# ML estimates for known or invented materials (not calculations)

## amorphous Ca0.9Hf0.1O1.1 on InAs
ML-r²SCAN with hybrid band edges results
remark: a learned potential made the glass; this method failed a lab check
electron tunneling barrier: 2.89 eV

## ScHf₂N [R3m]
ML-DFT-HSE06 results
predicted electronic band gap: 0.00 eV

## Mg₃Ga₈Al₂Sn₃P₁₆ [Pmn2₁]
ML-DFT-HSE06 results
predicted electronic band gap: 2.07 eV

## YCo₃O₆ [Cmcm], temperature: 300
ML-DFT-r2SCAN results
κL (avg., isotopically pure, 300 K, r2SCAN-BTE): 39 W m⁻¹ K⁻¹

## Sr(111) on GaN(10−10) (wurtzite structure)
ML-r²SCAN+rVV10 results
remark: this method failed a lab check
interfacial cleavage energy: 1.75 J m⁻²

## TeO₂ (101) on top of InSbS₃ (001)
ML-r²SCAN+rVV10 results
remark: this method failed a lab check
work of separation (WoS): 0.30 J m⁻²

## a-Ge₃₃As₁₄S₅₃ (at.%)
an ML model of a learned potential results
density: 3.19 g/cc

## Zr₉S₂ (101) deposited on hexagonal CdS (101̄0)
ML-r²SCAN+rVV10 with HSE06 band edges results
remark: this method failed a lab check
Schottky barrier Φn: 0.09 eV

## Be₇Zn₃₂HgSe₅O₃₅ [C2/m]
ML-DFT-HSE06 results
predicted electronic band gap: 2.08 eV

## Ca₂AsI (0001)/CoCr₂O₄ (100) heterojunction
ML-r²SCAN+rVV10 with HSE06 band edges results
valence-band edge of Ca₂AsI above that of CoCr₂O₄: 1.71 eV

## K₃Nd₃Te₂O₁₂ [Ia3̄d]
ML-DFT-PBEsol results
modulus of rigidity: 50 GPa

## Ba₅As₂O₉(O₂) [C2/c]
ML-DFT-r2SCAN results
conduction-band effective mass: 1.07 m₀

## cubic La₂O₃ (110)/CaO (100) heterojunction
ML-r²SCAN+rVV10 with HSE06 band edges results
valence-band edge of La₂O₃ above that of CaO: -0.28 eV

## a-Te₄₁Se₅₉ (at.%)
ML-r²SCAN with HSE06's shift results
remark: a learned potential made the glass; this method failed a lab check
predicted Tauc bandgap Eg: 0.82 eV

## Ca₃ZnS₄ [I4/mmm]
ML-r²SCAN+rVV10 results
B0: 68 GPa

## LaAu/Al₂O₃ gate stack
ML-DFT-r2SCAN results
remark: a learned potential made the glass; this method failed a lab check
effective workfunction Φ_eff: 3.44 eV